Estimates, from a fitted model

The ML-estimated volume per atom of I2Mn3O11Y2 is 14.07 Å³ (room temperature). The ML-estimated formation enthalpy of Sr4ZnNi2W2O13 is -2.5 eV/atom (room temperature). The ML-estimated thermal conductivity of R-3 MnSbSe3 is 0.77 W/(m K) (room temperature). The ML-estimated fundamental gap of ZnTe2S5 is 1.12 electron volts (room temperature). The ML-estimated Poisson's ratio ν of Sr5TaN5 is 0.30 (room temperature). The ML-estimated fundamental gap of Ba5Ge2As6 is 0.85 electron volts (room temperature). The ML-estimated formation enthalpy of Ti3Pd is -0.38 eV/atom (room temperature). The ML-estimated coefficient of linear thermal expansion of O7Tl2Y4 is 16.9 10⁻⁶/K (room temperature). The ML-estimated fundamental gap of Cu0.735Ga0.71Ge0.2679Sn0.0171S2 (I-42d) is 2.00 electron volts (room temperature). The ML-estimated formation enthalpy of ZrI4 is -1.1 eV/atom (room temperature). The ML-estimated fundamental gap of CdAs2H6O7 (P-1) is 4.14 electron volts (room temperature). The ML-estimated phonon thermal conductivity of Pnma Ag0.01Bi2S2.88O0.12 is 1.30 W/m·K (room temperature). The ML-estimated fundamental gap of K2Ba0.4Mg0.6Cl4 is 6.86 electron volts (room temperature). The ML-estimated static dielectric constant of Ag3Pd2F7 is 7.2 (room temperature). The ML-estimated in-plane lattice constant of IrGaCo2 [Fm-3m] is 5.215 Å (room temperature). The ML-estimated Debye temperature of SmScTe is 240 kelvins (room temperature).